Estimated by a model fitted to DFT

[ML-HSE] gallium mononitride, Zn–Ge complex (Zn_{Ga}–Ge_{Ga}): E_bind for neutral defects (positive = bound) = 3.38 eV